* film of crystalline Hf₃TiC₄ on hafnium silicate: ML-DFT (r2SCAN) (remark: a learned potential made the glass; this method failed a lab check) effective work function (EWF) 4.87 eV
* RhY₆O₁₂ (space group R3̄): ML-DFT (r2SCAN) bulk elastic modulus 152 GPa
* melt-quenched amorphous Te₅₇Ge₁₅Po₁₄S₁₄: ML-r2SCAN+rVV10 (remark: a learned potential made the glass) modulus of elasticity 19.5 GPa
* Al (space group P6₃/mmc), dilute P impurity: ML-DFT (r2SCAN) solution enthalpy referenced to the pure solute element 0.66 eV
* Al₂ZrSc₉ (space group P4/mmm), (101)-oriented surface: ML-DFT (r2SCAN) E_vac − EF 3.35 eV
* SrZrN₂(101̄4) with a cubic carbon(100) overlayer: ML-r2SCAN+rVV10 (remark: this method failed a lab check) work of interfacial separation 1.93 J/m2
* TiW(100) [bcc (100)] with a platinum silicide (100) overlayer: ML-r2SCAN+rVV10 (remark: this method failed a lab check) work of interfacial separation 4.57 J/m2
* Fr₃OBr (space group P6₃/mmc): ML-r2SCAN+rVV10 average electron effective mass 0.30 m_0
* zinc telluride/Zn₀.₁₈₇₅Mg₀.₈₁₂₅Se₀.₅S₀.₅ (substrate: CdTe(001)): ML-HSE06+SOC (remark: this method failed a lab check) valence band step from Zn₀.₁₈₇₅Mg₀.₈₁₂₅Se₀.₅S₀.₅ to ZnTe 1.36 eV
* GaMgPS (space group R3m): ML-r2SCANh static k value 8.6
* Ca₃P₄ (space group Fdd2): ML-r2SCAN and r2SCAN+rVV10 static k value 15.7
* Fm-3m PaAs(100) on P-4m2 Al2AsP(100) [zincblende (110)]: ML-r2SCAN+rVV10 (remark: this method failed a lab check) work of interfacial separation 1.29 J/m2